Surrogate-model predictions (not first-principles results).

Pb2Cs2O3 [I213]; ML-r2SCAN meta-GGA; effective mass of a hole (m*h): 0.47 m0
Ca8P5Cl [P1]; ML-r2SCAN meta-GGA; effective mass of a hole (m*h): 0.87 m0
BaMgVF7 [C2/c]; ML-r2SCAN+U+rVV10; effective mass of a hole (m*h): 38 m0
Na2Sr2B10O19H2 [C2]; ML-r2SCAN meta-GGA; effective mass of a hole (m*h): 14.3 m0
FeSrN3F14 [C2/c]; ML-r2SCAN meta-GGA; effective mass of a hole (m*h): 31.2 m0
SrBPO4(OH)2 [P3221]; ML-r2SCAN+U; effective mass of a hole (m*h): 6.8 m0
Ag2GeTe3 [Cc]; ML-r2SCAN meta-GGA; effective mass of a hole (m*h): 0.48 m0
MgKSF [P63mc]; ML-r2SCAN meta-GGA; effective mass of a hole (m*h): 2.01 m0
MoSc2Gd2KAtO11 [P-1]; ML-r2SCAN meta-GGA; effective mass of a hole (m*h): 4.2 m0
KTaP2O8 [P-3]; ML-r2SCAN meta-GGA; effective mass of a hole (m*h): 5.6 m0
Cd2K3RbGe2 [Pm]; ML-r2SCAN meta-GGA; effective mass of a hole (m*h): 1.41 m0
BaSrInTaO6 [R3]; ML-r2SCAN meta-GGA; effective mass of a hole (m*h): 2.49 m0
AgTmCaSe3 [Pnma]; ML-r2SCAN meta-GGA; effective mass of a hole (m*h): 0.76 m0
AuYO3 [Cmmm]; ML-r2SCAN meta-GGA; effective mass of a hole (m*h): 1.74 m0
KRbGeSe2S [P-42m]; ML-r2SCAN+rVV10; effective mass of a hole (m*h): 1.71 m0
Zn2Pd4O9 [P-1]; ML-r2SCAN+U; effective mass of a hole (m*h): 2.93 m0
BiAgFr2Cl6 [Fm-3m]; ML-r2SCAN+rVV10; effective mass of a hole (m*h): 0.48 m0
Sb2Cl7F3 [C2]; ML-r2SCAN meta-GGA; effective mass of a hole (m*h): 10.3 m0
SrCa3S4 [I4/mmm]; ML-r2SCAN+rVV10, averaged at 300 K; average effective mass of holes: 0.87 m0
Nb3TeSBr3Cl3 [P3m1]; ML-r2SCAN+rVV10; effective mass of a hole (m*h): 9.1 m0
Y2Hf2O5Se2 [I4/mmm]; ML-r2SCAN meta-GGA; effective mass of a hole (m*h): 0.69 m0
MnLu2O4 [Pna21]; ML-r2SCAN+U; effective mass of a hole (m*h): 11.5 m0
CaSrS2 [I41/amd]; ML-r2SCAN+rVV10, without spin-orbit coupling, averaged at 300 K, over all directions; average effective mass of holes: 0.95 m0
SeF4 [P212121]; ML-r2SCAN+rVV10; effective mass of a hole (m*h): 3.5 m0
C4H9B5La2O15 [Cc]; ML-r2SCAN+rVV10; effective mass of a hole (m*h): 12.5 m0
SrMgPbO4 [Imma]; ML-r2SCAN+rVV10, averaged at 300 K; average effective mass of holes: 2.40 m0
CsClF4 [Immm]; ML-r2SCAN meta-GGA; effective mass of a hole (m*h): 8.2 m0
AgOs(CO3)2 [P-1]; ML-r2SCAN meta-GGA; effective mass of a hole (m*h): 5.2 m0
Mn2AsO5Li [Pnma]; ML-r2SCAN+U; effective mass of a hole (m*h): 5.8 m0
BiRbC4O8 [Pnma]; ML-r2SCAN meta-GGA; effective mass of a hole (m*h): 4.5 m0
PuBi2YO8 [C2/m]; ML-r2SCAN meta-GGA; effective mass of a hole (m*h): 1.78 m0
NiN2H6Cl2 [C2/m]; ML-r2SCAN+U+rVV10; effective mass of a hole (m*h): 3.16 m0